Surrogate-model predictions

| Compound | Symmetry | Case | Method | Result |
|---|---|---|---|---|
| rhombohedral perovskite AlLaO3 | - | Si-As pair (Si_Al–As_O) | ML-DFT-HSE06 | binding energy E_b ((As_O–Si_Al)⁸⁺ formed from As_O⁷⁺ + Si_Al⁺, isolated defects minus complex) -0.88 eV |
| ZrSiO4 | I41/amd | Sc on Si's site next to Ta on Si's site | surrogate DFT-HSE06 | binding energy E_b ((Sc_Si–Ta_Si)²⁻ formed from Sc_Si⁻ + Ta_Si⁻, isolated defects minus complex) 0 eV |
| rutile O2Sn | - | C-Al pair (C_Sn–Al_Sn) | surrogate DFT-HSE06 | binding energy E_b ((Al_Sn–C_Sn)²⁺ formed from Al_Sn⁺ + C_Sn⁺, isolated defects minus complex) 0.95 eV |
| CuAu-I ordered InGaAs2 | P-4m2 | Lu on Ga's site next to Sc on Ga's site, an ordered alloy | surrogate DFT-HSE06 | binding energy E_b ((Lu_Ga–Sc_Ga)⁰ formed from Lu_Ga⁰ + Sc_Ga⁰, isolated defects minus complex) -0.02 eV |
| ZB AsGa | - | K-S pair (K_i–S_As) | estimated DFT-HSE06 | binding energy E_b (p-type limit, E_F = E_v, isolated defects minus complex) -0.36 eV |
| zinc blende GeSi | - | Fe-As pair (Fe_i–As_Si), an ordered alloy | surrogate DFT-HSE06 | binding energy E_b ((As_Si–Fe_i)⁰ formed from As_Si⁺ + Fe_i⁰ + e⁻, isolated defects minus complex) 0.07 eV |
| zinc blende InP | #216 | Sn-Cl pair (Sn_In–Cl_P) | surrogate DFT-HSE06 | binding energy E_b ((Cl_P–Sn_In)³⁺ formed from Cl_P²⁺ + Sn_In⁺, isolated defects minus complex) -0.89 eV |
| baddeleyite-type HfO2 | - | Nb-Ag pair (Nb_Hf–Ag_Hf) | surrogate DFT-HSE06 | binding energy E_b ((Ag_Hf–Nb_Hf)²⁻ formed from Ag_Hf³⁻ + Nb_Hf⁺, isolated defects minus complex) 0.97 eV |
| alpha-Al2O3 | R-3c | Y on Al's site next to Zr on Al's site | ML-DFT-HSE06 | binding energy E_b ((Y_Al–Zr_Al)⁺ formed from Y_Al⁰ + Zr_Al⁺, isolated defects minus complex) 0.19 eV |
| wurtzite GaN | #186 | F-Cr pair (F_i–Cr_i) | ML-predicted DFT-HSE06 | binding energy E_b (neutral defects, isolated defects minus complex) 3.1 eV |
| CaF2 | Fm-3m | Ga on Ca's site next to interstitial F | ML-DFT-HSE06 | binding energy E_b (n-type limit, E_F = E_c, isolated defects minus complex) -0.27 eV |
| α-quartz O2Si | #154 | Na-F pair (Na_i–F_i) | ML-predicted DFT-HSE06 | binding energy E_b ((F_i–Na_i)⁰ formed from F_i⁻ + Na_i⁺, isolated defects minus complex) 1.41 eV |
| 4H-CSi | - | F-Cl pair (F_Si–Cl_C) | ML-DFT-HSE06 | binding energy E_b ((Cl_C–F_Si)⁰ formed from Cl_C⁺ + F_Si⁻, isolated defects minus complex) 5.61 eV |
| ceria (CeO2) | Fm-3m | Zr on Ce's site next to interstitial K | ML-estimated DFT-HSE06 | binding energy E_b (neutral defects, isolated defects minus complex) 0.39 eV |
| monoclinic Ga2O3 | - | K-F pair (K_Ga–F_O) | ML-predicted DFT-HSE06 | binding energy E_b (Fermi level at the host's own trapped hole's level, isolated defects minus complex) 0.45 eV |
| GaInO4Zn | #10 | Cd-Al pair (Cd_In–Al_In), an ordered alloy | ML-estimated DFT-HSE06 | binding energy E_b (n-type limit, E_F = E_c, isolated defects minus complex) 0.07 eV |
| Si-I | - | Cl-Zn pair (Cl_i–Zn_Si) | estimated DFT-HSE06 | binding energy E_b ((Zn_Si–Cl_i)⁺ formed from Zn_Si⁰ + Cl_i⁺, isolated defects minus complex) 1.24 eV |
| molybdenite (MoS2) | #194 | Si-As pair (Si_S–As_S) | ML-predicted DFT-HSE06 | binding energy E_b (neutral defects, isolated defects minus complex) 0.77 eV |
| baddeleyite (O2Zr) | - | Cu-Si pair (Cu_i–Si_O) | ML-DFT-HSE06 | binding energy E_b ((Si_O–Cu_i)⁻ formed from Si_O²⁻ + Cu_i⁺, isolated defects minus complex) 1.57 eV |
| h-BN | #194 | Li-vacancy pair (Li_i–V_B) | estimated DFT-HSE06 | binding energy E_b ((V_B–Li_i)⁻ formed from V_B²⁻ + Li_i⁺, isolated defects minus complex) 5.18 eV |
| HfO4Zr | #7 | Cr-S pair (Cr_i–S_O), an ordered alloy | estimated DFT-HSE06 | binding energy E_b (E_F = E_v + E_g/2, isolated defects minus complex) 0.57 eV |
| zinc-blende ZnS | F-43m | C on S's site next to Cl on S's site | surrogate DFT-HSE06 | binding energy E_b ((C_S–Cl_S)⁺ formed from C_S⁰ + Cl_S⁺, isolated defects minus complex) 0.18 eV |
| diamond-cubic Ge | Fd-3m | Be on Ge's site next to S on Ge's site | estimated DFT-HSE06 | binding energy E_b (p-type limit, E_F = E_v, isolated defects minus complex) 1.41 eV |
| periclase (MgO) | - | vacancy-Zr pair (V_Mg–Zr_Mg) | ML-DFT-HSE06 | binding energy E_b ((Zr_Mg–V_Mg)²⁺ formed from Zr_Mg²⁺ + V_Mg⁰, isolated defects minus complex) 0.66 eV |
| wurtzite AlN | - | Cl-Ti pair (Cl_i–Ti_Al) | surrogate DFT-HSE06 | binding energy E_b ((Ti_Al–Cl_i)⁰ formed from Ti_Al⁺ + Cl_i⁻, isolated defects minus complex) 1.5 eV |
| bixbyite In2O3 | - | Ti-Mo pair (Ti_In–Mo_In) | estimated DFT-HSE06 | binding energy E_b ((Mo_In–Ti_In)⁴⁺ formed from Mo_In³⁺ + Ti_In⁺, isolated defects minus complex) -0.76 eV |
| HfSiO4 | I41/amd | Mn on Si's site next to a vacancy of Si | ML-predicted DFT-HSE06 | binding energy E_b ((Mn_Si–V_Si)⁴⁻ formed from Mn_Si⁰ + V_Si⁴⁻, isolated defects minus complex) 0.49 eV |
| cubic Y2O3 | Ia-3 | Al on Y's site next to Mg on Y's site | surrogate DFT-HSE06 | binding energy E_b ((Al_Y–Mg_Y)²⁻ formed from Al_Y⁻ + Mg_Y⁻, isolated defects minus complex) -0.03 eV |
| cubic Sc2O3 | Ia-3 | K on Sc's site next to Zr on Sc's site | ML-predicted DFT-HSE06 | binding energy E_b ((K_Sc–Zr_Sc)²⁺ formed from K_Sc⁺ + Zr_Sc⁺, isolated defects minus complex) -0.01 eV |
| β-N4Si3 | - | O-Al pair (O_i–Al_Si) | estimated DFT-HSE06 | binding energy E_b ((Al_Si–O_i)³⁻ formed from Al_Si⁻ + O_i²⁻, isolated defects minus complex) -0.82 eV |
| rutile GeO2 | P42/mnm | Cl on O's site next to interstitial N | surrogate DFT-HSE06 | binding energy E_b ((Cl_O–N_i)⁴⁺ formed from Cl_O⁺ + N_i³⁺, isolated defects minus complex) -1.03 eV |
| 2H-Se2W | - | Zr-Sn pair (Zr_W–Sn_W) | surrogate DFT-HSE06 | binding energy E_b ((Sn_W–Zr_W)⁻ formed from Sn_W⁰ + Zr_W⁻, isolated defects minus complex) 0.15 eV |